Throughout this document, values are a machine-learned model's estimates of what the named functional would produce, not calculations or measurements. Some random noise has been added.

If ML-predicted HSE06 is used for Al2O3 (C2/m) containing substitutional Te on the O site and a single Ti interstitial as nearest neighbours (remark: all defects neutral), the resulting pair binding energy is 0.1 eV.
ML-predicted HSE06 puts the binding energy (drop in energy from two distant neutral defects to one neutral pair) for a defect pair in β-Si3N4 with Bi occupying one Si site next to S occupying one N site at about 3.1 eV.
The table lists the ML-predicted HSE06 defect binding energy (pair and separate parts all uncharged, positive means bound) for an interstitial Co atom paired with the N_i defect at nearest-neighbour distance in zinc-blende GaAs as about 2.13 eV.
If you need the defect-defect binding energy for Mg substituting for Cd with an extra Al atom between lattice sites as its nearest neighbour in zinc-blende CdTe (remark: all defects neutral), ML-predicted HSE06 gives 0.8 eV.
Estimated neutral binding energy (referenced to the two isolated neutral defects, positive if pairing is favoured) for the Zn_Hf substitutional defect as a nearest neighbour of substitutional Sr on the Hf site in HfSiO4 (ML-predicted HSE06): -0.76 eV.
Modelling one Au atom in an interstitial position with an interstitial Co atom as its nearest neighbour in diamond with ML-predicted HSE06, one finds that the binding energy (energy released when two neutral defects form a neutral pair) is 3.71 eV.
Here the pairing energy (isolated neutral defects minus neutral pair, positive if bound) for one N atom in an interstitial position next to the Br_C substitutional defect in 3C-SiC is given by ML-predicted HSE06 as 1.73 eV.
The predicted association energy (energy released on pairing, with all species neutral) for the nearest-neighbour configuration of one B atom in an interstitial position and the Y vacancy in bixbyite Y2O3, using ML-predicted HSE06, is 9.5 eV.
In ML-predicted HSE06, the neutral complex binding energy associated with the As-on-Al substitution and a vacant O site on neighbouring sites in LaAlO3 (R-3c) is 1.9 eV.
Turning to the nearest-neighbour configuration of interstitial Nb and one F atom in an interstitial position in fluorite CaF2, the ML-predicted HSE06 binding energy (separated minus paired, all defects neutral) amounts to 6.72 eV.
For the pairwise binding energy for the nearest-neighbour pair of Ta at a site normally held by Y and Si substituting for O in bixbyite Y2O3 (remark: all defects neutral), the ML-predicted HSE06 value is about 4.0 eV.
In the ML-predicted HSE06 description of the nearest-neighbour pair of substitutional As on the Zn site and the Cl interstitial in wurtzite ZnO (remark: all defects neutral), the defect-defect binding energy is 3.62 eV.
Entry for N on the O sublattice as a nearest neighbour of the P-on-La substitution in hexagonal La2O3: ML-predicted HSE06 defect-pair binding energy (all species neutral, positive for attraction) = 4.33 eV.
